Predictions of a model fitted to DFT for materials that may not exist (not first-principles results).

Calculations on non-crystalline 35La2O3-27.6Nb2O5-37.4WO3 (mol%) with ML-r2SCAN+rVV10 (remark: a learned potential made the glass) yield a density of 5.75 g/cm³.
Calculations on non-crystalline Al0.83Ga0.17O1.147N0.235 with ML-r2SCAN+rVV10 (remark: a learned potential made the glass) yield a density of 3.51 g/cm³.
Calculations on non-crystalline 54.6SiO2-24.7ZrO2-17.5GeO2-3.1Al2O3 (mol%) with ML-r2SCAN+rVV10 (remark: a learned potential made the glass) yield a density of 3.19 g/cm³.
Calculations on amorphous In53Te29Zn18 oxide with ML-r2SCAN+rVV10 (remark: a learned potential made the glass) yield a density of 6.26 g/cm³.
With ML-r2SCAN+rVV10, we obtain for non-crystalline Ge27La35S18Se20 (remark: a learned potential made the glass) a density of 5.62 g/cm³.
Calculations on non-crystalline Al11Se57Te32 with ML-r2SCAN+rVV10 (remark: a learned potential made the glass) yield a density of 4.74 g/cm³.
Calculations on non-crystalline Si82B10P8 with ML-DFT (r2SCAN) (remark: a learned potential made the glass) yield a density of 3.69 g/cm³.
Calculations on non-crystalline 48SnO2-31SiO2-21MgO (mol%) with ML-r2SCAN+rVV10 (remark: a learned potential made the glass) yield a density of 4.68 g/cm³.
Calculations on amorphous Zr56La26Al18 oxide with ML-r2SCAN+rVV10 (remark: a learned potential made the glass) yield a density of 5.38 g/cm³.
Calculations on amorphous Fe56Zr23P21 oxide with ML-r2SCAN+rVV10 (remark: a learned potential made the glass) yield a density of 4.46 g/cm³.
Calculations on non-crystalline Ba40Se22Te38 with ML-r2SCAN+rVV10 (remark: a learned potential made the glass) yield a density of 5.26 g/cm³.
With ML-r2SCAN+rVV10, we obtain for amorphous Si47Ti30P23 oxide (remark: a learned potential made the glass) a density of 2.62 g/cm³.
Calculations on non-crystalline 47.7MgO-36BaO-16.3P2O5 (mol%) with ML-r2SCAN+rVV10 (remark: a learned potential made the glass) yield a density of 4.01 g/cm³.
With ML-r2SCAN+rVV10, we obtain for non-crystalline Al43Te42S15 (remark: a learned potential made the glass) a density of 4.16 g/cm³.
Calculations on non-crystalline B18Se82 with ML-r2SCAN+rVV10 (remark: a learned potential made the glass) yield a density of 3.90 g/cm³.
With ML-r2SCAN+rVV10, we obtain for non-crystalline Sb35S40Bi25 (remark: a learned potential made the glass) a density of 5.46 g/cm³.
With ML-r2SCAN+rVV10, we obtain for amorphous Zr41Si35Hf18Ti6 oxide (remark: a learned potential made the glass) a density of 4.90 g/cm³.
With ML-r2SCAN+rVV10, we obtain for amorphous Si83Ca17 oxynitride with 17% N (remark: a learned potential made the glass) a density of 2.56 g/cm³.
With ML-r2SCAN+rVV10, we obtain for amorphous Nb51Hf25Ta24 oxide (remark: a learned potential made the glass) a density of 6.06 g/cm³.
With ML-DFT (r2SCAN), we obtain for amorphous Ti55Ca26Si13La6 (remark: a learned potential made the glass) a density of 3.31 g/cm³.
With ML-r2SCAN+rVV10, we obtain for non-crystalline 54Ga2O3-46Al2O3 (mol%) (remark: a learned potential made the glass) a density of 4.34 g/cm³.
With ML-DFT (r2SCAN), we obtain for a-Ni62B29Ti9 (remark: a learned potential made the glass) a density of 7.61 g/cm³.
With ML-r2SCAN+rVV10, we obtain for amorphous Hf65P31Si4 oxide (remark: a learned potential made the glass) a density of 6.51 g/cm³.
Calculations on a-B27W35Mo22Co16 with ML-DFT (r2SCAN) (remark: a learned potential made the glass) yield a density of 13.18 g/cm³.